Estimated by a model fitted to DFT

According to ML-estimated HSE06, the nearest-neighbour configuration of a single H interstitial and Li at a site normally held by Hf in monoclinic HfO2 has a binding energy (Fermi level at the conduction band's bottom) of -0.28 eV.
At the estimated HSE06 level, interstitial K next to the Na_i defect in α-quartz SiO2 (P3221) shows a neutral-state association energy of 3.65 eV.